Estimated by a model fitted to DFT

| compound | theory | work of separation [J/m²] |
|---|---|---|
| HfSi$_{2}$(001) [Cmcm] on top of Ta$_{3}$S$_{2}$(010) [Aem2] | ML-predicted r²SCAN+rVV10 | 0.79 |